Predictions of a model fitted to DFT for real and hypothetical materials (not first-principles results):

crystal; space group; functional; remark; result
NaMoSbO₆; P3̄1c; ML-r2SCAN; -; electron effective mass m* 1.00 m0
Y5Si3 on diamond(110); -; ML-r2SCAN with HSE06 band edges; this method failed a lab check; electron injection barrier 4.15 eV
Dy₃TiTlS₇; P6₃; ML-r2SCAN+rVV10; -; shear elastic modulus 27.4 GPa
CsMn3TiSe4; P21/m; ML-r2SCAN; -; r2SCAN-calculated ε_inf 6.23